These calculated values have been blurred a little, so none is exact.

Here the energy per unit area to separate the interface into unrelaxed slabs for 1L-MoSi2N4 in contact with VS2 is given by approximate r2SCAN+rVV10 as 0.1 J/m².
Q: What is the approximate DFT-r2SCAN work per unit area to separate the interface without relaxation for amorphous HfO2 with a crystalline PtRu overlayer, with 2 O/nm² at the interface (remark: a learned potential made the glass)? A: 1.5 J/m².
The approximate r2SCAN+rVV10 prediction for the energy per unit area to separate the interface into unrelaxed slabs of monolayer Bi2Se3 on Ta(110) (remark: the sheet didn't stay whole) is about 4.90 J/m².
Result for 1L-HfS2 in contact with 1T-TaS2, approximate r2SCAN+rVV10 level, energy per unit area to separate the interface into unrelaxed slabs: 0.58 J/m².
If approximate r2SCAN+rVV10 is used for 1L-SnO in contact with PtTe, the resulting energy per unit area to separate the interface into unrelaxed slabs is 0.47 J/m².
The approximate r2SCAN+rVV10 result for the energy per unit area to separate the interface into unrelaxed slabs of 1L-MoSi2N4 in contact with Pt(100) is about 0.5 J/m².
Result for 1L-WSi2N4 in contact with Zn(10-10), approximate r2SCAN+rVV10 level, energy per unit area to separate the interface into unrelaxed slabs: 0.46 J/m².
For monolayer GaTe on NbSe2, we find the approximate r2SCAN+rVV10 energy per unit area to separate the interface into unrelaxed slabs to be about 0.4 J/m².
Approximate r2SCAN+rVV10 | 1L-PtS2 in contact with Rh(111) | energy per unit area to separate the interface into unrelaxed slabs | about 2.04 J/m²
The entry for amorphous ZrO2 with a crystalline Ni overlayer, with 7 O/nm² at the interface (remark: a learned potential made the glass) records the approximate DFT-r2SCAN work per unit area to separate the interface without relaxation as 2.43 J/m².
